Within ML-r2SCAN+rVV10, Rb5PaSe5 (#12) (at 300 K) is found to have a κ_L (isotopically pure) of 0.85 W m⁻¹ K⁻¹.

Within ML-r2SCAN, Sc2Rh3Ga (#65) is found to have an incompressibility of 168 GPa.

amorphous Sr63Nb21Bi16 oxide was studied in ML-r2SCAN+rVV10 (remark: a learned potential made the glass), where its Young's modulus E equals 52.2 GPa.

Within ML-r2SCAN, melt-quenched amorphous Ta0.41Al0.38W0.21Ox (remark: a learned potential made the glass) is found to have a static dielectric constant ε_0 of 11.0.

TlSnOI (#12) was studied in ML-r2SCAN+rVV10, where its incompressibility equals 21.8 GPa.

Y-site Zr in YSc3O6 (#206) was studied in ML-DD-RSH-CAM (remark: further charges may be stable), where its trap level E_t − E_v (-/0) equals 6.34 eV.

KNb0.25Ta0.75O3/BiGaO3, pseudomorphic on CaZrO3(001) was studied in an ML model of a dielectric-dependent hybrid with spin–orbit coupling (remark: this method failed a lab check), where its ΔE_v (first layer relative to the second layer) equals -0.80 eV.

V6Cr5Ge (#71) was studied in ML-r2SCAN, where its free-carrier plasma frequency equals 3.37 eV.